Surrogate-model predictions for known or invented materials (not simulated directly)

When TiAl(101) bonded to Ti-ended tetragonal perovskite-type PbTiO₃(100) is calculated with ML-r²SCAN+rVV10, the spacing is 1.48 Å.

We ran ML-r²SCAN on Au₂InTe in #123 and found that its states at Fermi level with spin-orbit coupling is 0.373 per eV per atom.

When Ag₂MgGeSe₄ in #121 is calculated with ML-r²SCAN, the predicted least direct gap slope with log volume is -2.13 eV.

We ran ML-r²SCAN on RbTlSnF₆ in #163 and found that its highest polar longitudinal frequency is 550 cm-1.

We ran ML-r²SCAN on BaRaRh₈O₁₄ in #31 and found that its electron polaron mass is 3.02 m_e.

We ran ML-r²SCAN on Ga₇BS₁₂ in #107 and found that its distance to the next valence band is 0.001 eV.

When a neutral missing K atom in Cs₃K₂TlF₆ in #12 (K-rich limit) is calculated with ML-r²SCAN, the unrelaxed formation energy is 5.5 eV.

We ran ML-r²SCAN on CaZn₂Ga₂ in #139 and found that its bulk over shear modulus is 1.76.